Task: estimate the ML-r²SCAN result for H in Ru at 600 K.
Answer: intergranular segregation free energy -0.50 eV